Rough figures, taken from calculations and perturbed at random

We ran approximate DFT-HSE06 on the La_Hf-F_O complex in ferroelectric orthorhombic hafnium(IV) oxide and found that its binding energy of the complex for (F_O-La_Hf)⁺¹ from F_O⁺¹ + La_Hf⁰ (positive = bound) is 0.03 eV.

We ran approximate DFT-HSE06 on the P_Ge-B_Ge complex in zincblende Si0.5Ge0.5 (ordered alloy phase) and found that its binding energy of the complex for Fermi energy at the valence band edge (positive = bound) is -0.03 eV.

When Ge on Al's site next to La on Al's site in α-Al2O3 (space group R-3c) is calculated with approximate DFT-HSE06, the binding energy of the complex for (Ge_Al-La_Al)⁻¹ from Ge_Al⁻¹ + La_Al⁰ (positive = bound) is 0.25 eV.

We ran approximate DFT-HSE06 on the Sn_Si-S_Si complex in elemental silicon and found that its binding energy of the complex for (S_Si-Sn_Si)⁺² from S_Si⁺² + Sn_Si⁰ (positive = bound) is 0.75 eV.